Output of a DFT surrogate for real and hypothetical materials (not first-principles results):

C6F20CuO10 (space group Cccm, no. 66); ML-r2SCAN+rVV10; CBM effective mass: 29 m₀
C22H24P2O6S (space group P1, no. 1); ML-r2SCAN+rVV10; CBM effective mass: 8.8 m₀
C2H10N2O6P2Cu2 (space group P21/c); ML-r2SCAN+rVV10; CBM effective mass: 1.32 m₀
FrPdHCl6 (space group P1, no. 1); ML-r2SCAN+rVV10; CBM effective mass: 2.29 m₀
Na4Li6Ga10Te15Se5 (space group P-3m1); ML-r2SCAN+rVV10; CBM effective mass: 0.245 m₀
Na3Sr3Hf3GaO12 (space group Pna21, no. 33); ML-r2SCAN; CBM effective mass: 0.52 m₀
chalcopyrite BeGeAs2; ML-r2SCAN, without spin-orbit coupling, over all directions; CBM effective mass: 0.35 m₀
ordered Ba0.5SrCa0.5SiO4 (space group R3, no. 146); ML-r2SCAN; CBM effective mass: 0.45 m₀
LaY(BF4)6 (space group P21/c, no. 14); ML-r2SCAN; CBM effective mass: 48 m₀
Ra2Zr5Ag6F30 (space group P21, no. 4); ML-r2SCAN; CBM effective mass: 0.75 m₀
Cs2SnF4 (space group Pmmn, no. 59); ML-r2SCAN; CBM effective mass: 1.01 m₀
CsRbSiSe2S (space group C2/m, no. 12); ML-r2SCAN+rVV10; CBM effective mass: 1.17 m₀
Gd2ZnSnO5 (space group Pnma, no. 62); ML-r2SCAN, without spin-orbit coupling, over all directions; CBM effective mass: 0.84 m₀
ScInIrO6 (space group P-31c, no. 163); ML-r2SCAN; CBM effective mass: 2.17 m₀
SrHo2O4 (space group Pnma); ML-r2SCAN; CBM effective mass: 0.71 m₀
RbLiHgF4 (space group P21/m); ML-r2SCAN; CBM effective mass: 0.76 m₀